Machine-learning estimates for known or invented materials (not first-principles results)

Calculations on Ir$_{14}$Hg$_{6}$ISi$_{7}$O$_{28}$ (space group C2) with ML-DFT (r2SCAN) yield an electronic DOS g(E$_{F}$) of 0.135 per eV per atom.

Calculations on LaCoGe (space group I4/mmm) with ML-DFT (r2SCAN) yield an electronic DOS g(E$_{F}$) of 0.370 per eV per atom.

Calculations on YHfZn$_{2}$ (space group P4/mmm) with ML-DFT (r2SCAN) yield an electronic DOS g(E$_{F}$) of 0.68 per eV per atom.

Calculations on SrSb$_{2}$Te$_{3}$ (space group P$\bar{3}$m1) with ML-r²SCAN+rVV10 yield an electronic DOS g(E$_{F}$) of 0.0144 per eV per atom.

Calculations on TaMo$_{2}$B$_{6}$ (space group P6/mmm) with ML-DFT (r2SCAN) yield an electronic DOS g(E$_{F}$) of 0.343 per eV per atom.

Calculations on CaZn$_{9}$AsPd$_{9}$ (space group P$\bar{3}$1m) with ML-DFT (r2SCAN) yield an electronic DOS g(E$_{F}$) of 0.317 per eV per atom.

With ML-DFT (r2SCAN), we obtain for Tm$_{3}$TiZn$_{2}$ (space group Fd$\bar{3}$m) an electronic DOS g(E$_{F}$) of 0.69 per eV per atom.

With ML-DFT (r2SCAN), we obtain for K2PtSbO6 (space group No. 174) an electronic DOS g(E$_{F}$) of 0.289 per eV per atom.

Calculations on PdRu2PtO6 (space group P-1) with ML-DFT (r2SCAN) yield an electronic DOS g(E$_{F}$) of 0.285 per eV per atom.

With ML-DFT (r2SCAN), we obtain for Ga$_{3}$MgPt (space group Pm) an electronic DOS g(E$_{F}$) of 0.270 per eV per atom.

With ML-DFT (r2SCAN), we obtain for Ta$_{6}$NbCo (space group Amm2) an electronic DOS g(E$_{F}$) of 0.82 per eV per atom.

With ML-DFT (r2SCAN), we obtain for Ga$_{9}$Si$_{2}$Ir$_{3}$Pt$_{10}$ (space group Pbam) an electronic DOS g(E$_{F}$) of 0.231 per eV per atom.

With ML-DFT (r2SCAN), we obtain for Ba$_{2}$CuZn$_{3}$Dy$_{4}$ (space group P$\bar{4}$m2) an electronic DOS g(E$_{F}$) of 0.82 per eV per atom.

Calculations on Zr$_{5}$Co$_{6}$Zn (space group Immm) with ML-DFT (r2SCAN) yield an electronic DOS g(E$_{F}$) of 0.378 per eV per atom.

With ML-DFT (r2SCAN), we obtain for Sc$_{10}$Al$_{8}$CoPt (space group Amm2) an electronic DOS g(E$_{F}$) of 0.580 per eV per atom.

With ML-DFT (r2SCAN), we obtain for Ni$_{2}$PdGa$_{2}$ (space group P4/mbm) an electronic DOS g(E$_{F}$) of 0.447 per eV per atom.